Estimates, from a fitted model

compound | ML-estimated atomic volume [Å³ per atom]
SbSr$_{0.1}$I$_{0.9}$Cl$_2$F$_6$ is 20
LiNa$_2$BO$_3$ is 10.7
YbH$_7$Ru$_2$P$_2$O$_8$ is 10.6
hexagonal CsZnN (#194) is 22
LiEuS3Se is 21
Ca$_3$Zn$_2$P$_2$H$_4$C$_{0.9}$Se$_{0.1}$O$_{14}$ is 10.5
Ga$_{44}$Sm$_{15}$Cu$_{52}$ is 15.7
YbCrB$_4$ is 9.5
CoH$_4$C$_4$N$_2$Br$_2$ is 14.3
TeI0.25Cl0.75 is 33
ErV$_2$Sb$_{20}$ is 27
BPF$_9$N$_3$ is 14.1
Rb$_2$H$_2$SO$_5$ is 15.0
Cs2H2P4GeO14 is 14.4
Hg3ZnO5 is 14.8
CsICu$_5$V$_2$O$_{10}$ is 15.1
monoclinic TlMoBrO$_4$ (#12) is 19.1
cubic Sm$_2$Ru$_{1.4}$Sn$_{0.6}$O$_7$ (#227) is 12.5
Ga$_3$O$_6$V$_2$ is 11.0
Rb$_3$MnI$_5$ is 45
SmGa$_2$Br$_8$ is 33
SrH$_5$Br$_2$F$_4$ is 14.0
SbRhC$_8$O$_8$F$_{12}$ is 14.3
Ca$_2$MnNb$_2$AgO$_9$ is 12.3